Approximate values from a learned model for possibly hypothetical materials

With ML-r²SCAN+rVV10, we obtain for the (410) face of orthorhombic As4B2Ba3 (Pnma, No. 62) (from the bulk band edges) a VBM depth below vacuum of 3.66 eV.
Calculations on the (100) face of monoclinic lanthanum bismuth tungsten oxide (LaBiW2O9) (P21/c, No. 14) (from the bulk band edges) with ML-HSE yield a VBM depth below vacuum of 7.97 eV.
With ML-r²SCAN+U, we obtain for the (10-11) surface of GeV(BO3)2 (R-3) (from the bulk band edges) a VBM depth below vacuum of 5.30 eV.
Calculations on the (001) face of monoclinic AgC2O6Sc (C2/c, No. 15) (from the bulk band edges) with ML-HSE yield a VBM depth below vacuum of 7.89 eV.
Calculations on the (10-17) face of rhombohedral potassium tantalum oxide (KTaO3) (R-3, No. 148) (from the bulk band edges) with ML-HSE yield a VBM depth below vacuum of 7.00 eV.
Calculations on the (011) face of orthorhombic calcium magnesium iron oxide (CaMg14FeO16) (Pmmm, No. 47) (from the bulk band edges) with ML-r²SCAN+U yield a VBM depth below vacuum of 3.40 eV.
With ML-HSE, we obtain for the (-122) face of triclinic CuDy2O14Se2Te2 (P-1, No. 2) (from the bulk band edges) (remark: 4f levels left out) a VBM depth below vacuum of 8.04 eV.
Calculations on the (40-1) face of monoclinic barium gallium aluminum oxide (BaGaAlO4) (C2, No. 5) (from the bulk band edges) with ML-HSE yield a VBM depth below vacuum of 7.44 eV.
With ML-HSE, we obtain for the (101) face of tetragonal AlCH (P4/nmm, No. 129) (from the bulk band edges) a VBM depth below vacuum of 4.97 eV.
Calculations on the (110) face of triclinic AlAs2Bi3O15Se3 (P1, No. 1) (from the bulk band edges) with ML-r²SCAN yield a VBM depth below vacuum of 6.73 eV.
Calculations on the (100) face of cubic AsGa4P3 (P-43m, No. 215) (from the bulk band edges) with ML-HSE yield a VBM depth below vacuum of 5.22 eV.
Calculations on the (010) face of monoclinic CoNi2O6Sb (P21/c, No. 14) (from the bulk band edges) with ML-r²SCAN+U yield a VBM depth below vacuum of 6.88 eV.
Calculations on the (10-1) face of monoclinic CaS3Si (P21/c, No. 14) (from the bulk band edges) with ML-r²SCAN+rVV10 yield a VBM depth below vacuum of 6.16 eV.
With ML-r²SCAN, we obtain for the (01-12) face of rhombohedral CoH9LiNa2Tb (R-3m, No. 166) (from the bulk band edges) (remark: 4f levels left out) a VBM depth below vacuum of 4.36 eV.
Calculations on the (11-22) face of trigonal calcium silver chromium fluoride (CaAgCrF6) (P-31c, No. 163) (from the bulk band edges) with ML-r²SCAN yield a VBM depth below vacuum of 6.30 eV.
With ML-HSE, we obtain for the (111) face of orthorhombic Ba4N6Si2Zn (Fddd, No. 70) (from the bulk band edges) a VBM depth below vacuum of 2.31 eV.
With ML-HSE, we obtain for the (311) face of monoclinic BaMg3MnS17Sc8 (Cm, No. 8) (from the bulk band edges) a VBM depth below vacuum of 6.08 eV.
With ML-HSE, we obtain for the (001) face of orthorhombic AsBiS3 (Pnma, No. 62) (from the bulk band edges) a VBM depth below vacuum of 5.93 eV.
Calculations on the (11-1) face of monoclinic calcium titanium nitride (Ca5Ti2N6) (C2/c, No. 15) (from the bulk band edges) with ML-HSE yield a VBM depth below vacuum of 3.14 eV.
Calculations on the (33-1) face of monoclinic MoO5P (Cc, No. 9) (from the bulk band edges) with ML-r²SCAN+U yield a VBM depth below vacuum of 7.58 eV.
With ML-HSE, we obtain for the (20-1) face of monoclinic chromium vanadium oxide (CrV3O8) (C2, No. 5) (from the bulk band edges) a VBM depth below vacuum of 7.28 eV.
Calculations on the (111) face of tetragonal gold gallium selenide (AuGaSe2) (P42/m, No. 84) (from the bulk band edges) with ML-r²SCAN+rVV10 yield a VBM depth below vacuum of 5.91 eV.
With ML-HSE, we obtain for the (101) face of tetragonal Am2Ge2O7 (P43212, No. 96) (from the bulk band edges) a VBM depth below vacuum of 6.45 eV.
Calculations on the (112) surface of Zn3In2(PO4)4 (P21/c) (from the bulk band edges) with ML-r²SCAN yield a VBM depth below vacuum of 8.14 eV.